Q: What does ML-r2SCAN+rVV10 give for MgTe₂O₅(010) [Pbcn] on top of Sr₃As₄(010) [Fdd2] (remark: this method failed a lab check)?
A: The interfacial work of separation is 0.96 J/m2.

Q: What does ML-r2SCAN+rVV10 give for SrNb₄O₆(001) [P4/mmm] on top of MoTe₂(0001) [P6₃/mmc] (remark: this method failed a lab check)?
A: The interfacial work of separation is 0.75 J/m2.

Task: estimate the ML-r2SCAN+rVV10 result for Fm-3m NaCl(100) on Fm-3m SrF2(111) (remark: this method failed a lab check).
Answer: interfacial work of separation 0.33 J/m2

Q: What does ML-r2SCAN+rVV10 give for Mo₃Si(110) [Pm3̄n] on top of AgGaSe₂(110) [I4̄2d] (remark: this method failed a lab check)?
A: The interfacial work of separation is 2.76 J/m2.

Task: estimate the ML-r2SCAN+rVV10 result for Na(110) [Im3̄m] on top of Ag₂O₃(110) [Fdd2] (remark: this method failed a lab check).
Answer: interfacial work of separation 4.52 J/m2

Q: What does ML-r2SCAN+rVV10 give for ErNiSb(110) [F4̄3m] on top of Ca(100) [Fm3̄m] (remark: this method failed a lab check)?
A: The interfacial work of separation is 1.63 J/m2.

Task: estimate the ML-r2SCAN+rVV10 result for Pm-3m LaSn3(100) on I4/mcm Hf2Ge(112) (remark: this method failed a lab check).
Answer: interfacial work of separation 2.57 J/m2

Q: What does ML-r2SCAN+rVV10 give for MgO(100) [Fm3̄m] on top of BaZnO₂(101̄0) [P3₁21] (remark: this method failed a lab check)?
A: The interfacial work of separation is 1.01 J/m2.

Task: estimate the ML-r2SCAN+rVV10 result for Pd₃B(001) [Pnma] on top of GeO₂(011̄1) [P3₂21] (remark: this method failed a lab check).
Answer: interfacial work of separation 1.75 J/m2

Task: estimate the ML-r2SCAN+rVV10 result for SrZrO₃(100) [Pm3̄m] on top of GeS₂(001) [P2₁/c] (remark: this method failed a lab check).
Answer: interfacial work of separation 0.36 J/m2

Task: estimate the ML-r2SCAN+rVV10 result for PtS₂(0001) [P3̄m1] on top of Sc₂Te₃(001) [Fddd] (remark: this method failed a lab check).
Answer: interfacial work of separation 0.29 J/m2

Task: estimate the ML-r2SCAN+rVV10 result for Li₂Te(111) [Fm3̄m] on top of TlSe(110) [I4/mcm] (remark: this method failed a lab check).
Answer: interfacial work of separation 0.35 J/m2